ML estimates for real and hypothetical materials (not first-principles results).

Formula; Functional; Remark; Electron barrier [eV]
dinickel silicide deposited on diamond(110); ML-r2SCAN with HSE06 band edges; this method failed a lab check; 4.38
erbium monosulfide deposited on H-terminated diamond(110); ML-r2SCAN with HSE06 band edges; "this method failed a lab check; 4f levels left out"; 4.64